Surrogate-model predictions

We ran ML-r2SCAN on Na interstitial carrying total charge +1 in ZrO2 (tetragonal) and found that its migration barrier is 2.14 eV.
When a vacancy on the O site beside B replacing a Hf atom in monoclinic HfO2 [P21/c] is calculated with estimated HSE06, the fixed-charge binding energy (q = -1) is 0.76 eV.
We ran estimated HSE06 on a single S atom replacing Si as a nearest neighbour of a single Mn interstitial in silicon and found that its binding energy of the neutral pair is 1.5 eV.
We ran ML-predicted HSE06 on substitutional nitrogen on the aluminum sublattice next to substitutional zirconium on the aluminum sublattice in wurtzite AlN (remark: shallow levels aren't counted) and found that its transition level for 0/-1 relative to the VBM is 3.16 eV.
We ran surrogate HSE06 on interstitial oxygen beside potassium substituting for germanium in quartz-type GeO2 and found that its binding energy (positive if they attract) (Fermi level at mid-gap) is 2.68 eV.
We ran ML-estimated r2SCAN on the Ga interstitial, q = +1 in WSe2 (bulk 2H) and found that its migration barrier is 1.34 eV.
When Pd_int [+2] in Si2N2O (orthorhombic) is calculated with ML-r2SCAN, the migration barrier is 0.56 eV.
We ran ML-predicted r2SCAN on Ag(i)(0) in Al2O3 (corundum) and found that its migration enthalpy is 1.27 eV.